Estimated by a model fitted to DFT

formula	method	remark	work of separation [J/m2]
I4/mcm Zr2Ni(110) on I4/mcm Ir3Si(101)	estimated r2SCAN+rVV10	-	5.68
Pb(111) on Ta2Si(112) (CuAl2 structure)	estimated r2SCAN+rVV10	this method has passed no lab check, and failed one on pairs that react	2
CuAu(101) bonded to Ti2N(110)	estimated r2SCAN+rVV10	this method has passed no lab check, and failed one on pairs that react	3.1
ScGe(010) with an Y2BiO2(103) overlayer	estimated r2SCAN+rVV10	-	1.45
Hf2Ge(112) with a NbRu(101) overlayer	estimated r2SCAN+rVV10	-	3.8
NdBO3(011) with a Ti3Al(0001) overlayer	estimated r2SCAN+rVV10	this method failed a lab check: work of separation	1.83
MgI2(01-11) with an IrSi(101) overlayer	estimated r2SCAN+rVV10	this method failed a lab check: work of separation	0.43
Fd-3m HfMo2(111) on Fd-3m YRh2(111)	estimated r2SCAN+rVV10	-	5.67
P63/mmc V2GaC(0001) on Fm-3m Al(111)	estimated r2SCAN+rVV10	-	5.06
Fm-3m Li3Sb(110) on I4/mmm Sr3Ti2O7(001)	estimated r2SCAN+rVV10	-	0.89
CoAl(110) bonded to MgAl2O4(001)	estimated r2SCAN+rVV10	this method failed a lab check: a work of adhesion's change between two substrates	0.74
NiSi2(110) with a Pt3Ge(101) overlayer	estimated r2SCAN+rVV10	-	3.07
P63/mmc Ti(0001) on P4/nmm LaSF(001)	estimated r2SCAN+rVV10	this method failed a lab check: work of separation	2.2
YB2(10-11) with a Ti3AlC2(0001) overlayer	estimated r2SCAN+rVV10	-	3.12
rhombohedral LaAlO3(11-20) with a LaPt2(110) overlayer	estimated r2SCAN+rVV10	this method failed a lab check: work of separation	1.98
PrH2(111) with a Ta2GaC(0001) overlayer	estimated r2SCAN+rVV10	-	2.7
Ta2C(01-11) with a FePt(101) overlayer	estimated r2SCAN+rVV10	-	3.86
TiGe2(010) with a LaGa2(0001) overlayer	estimated r2SCAN+rVV10	-	2.24
Sn(101) with a Co2MnGe(110) overlayer	estimated r2SCAN+rVV10	-	2.31
P4/mmm BaNb4O6(001) on F-43m VFeSb(100)	estimated r2SCAN+rVV10	this method failed a lab check: work of separation	1.84
Ir3Ge7(100) with a Li(110) overlayer	estimated r2SCAN+rVV10	-	2.23
Sr2Nb2O7(010) with a SrPd2(100) overlayer	estimated r2SCAN+rVV10	this method failed a lab check: work of separation	1
In(101) bonded to Ti-ended Ti2AlN(0001)	estimated r2SCAN+rVV10	this method has passed no lab check, and failed one on pairs that react	3.06
Bi(01-12) with a Zr2Ni(211) overlayer	estimated r2SCAN+rVV10	-	2.48
Co2AlSi2(0001) with an AuSn4(001) overlayer	estimated r2SCAN+rVV10	-	1.69
Tm(0001) with a CoGe(110) overlayer	estimated r2SCAN+rVV10	-	3.73
PdCoO2(01-12) with an YAg(100) overlayer	estimated r2SCAN+rVV10	-	3.89
AlGaN2(010) [wurtzite (10-10)] with a SiC(111)B (F-43m) overlayer	estimated r2SCAN+rVV10	-	3
Ti(0001) bonded to MoSi2(001)	estimated r2SCAN+rVV10	this method has passed no lab check, and failed one on pairs that react	4.63
In(001) with a Nb4N5(100) overlayer	estimated r2SCAN+rVV10	-	1.29
PbClF(001) with a NiO(100) overlayer	estimated r2SCAN+rVV10	-	0.53
CuAu3(100) with an Au(110) overlayer	estimated r2SCAN+rVV10	-	2.72